| crystal | theory | remark | φ$_{Bn}$ [eV] |
|---|---|---|---|
| Ru(0001) (P6$_3$/mmc)/K$_3$P(0001) (P6$_3$/mmc) Schottky contact | ML-r2SCAN+rVV10 with HSE06 band edges | this method failed a lab check | 0.06 |
| Ir$_4$Si$_5$(001) (P2$_1$/m)/PbO(100) (Pbcm) Schottky contact | ML-r2SCAN+rVV10 with HSE06 band edges | this method failed a lab check | 0.49 |
| MnIr(112) (P4/mmm)/SiO$_2$(101) (I$\bar{4}$2d) Schottky contact | ML-r2SCAN+rVV10 with HSE06 band edges | this method failed a lab check | 3.57 |
| TaN(10$\bar{1}$1) (P$\bar{6}$m2)/BaSnO$_3$(100) (Pm$\bar{3}$m) Schottky contact | ML-r2SCAN+rVV10 with HSE06 band edges | this method failed a lab check | -0.83 |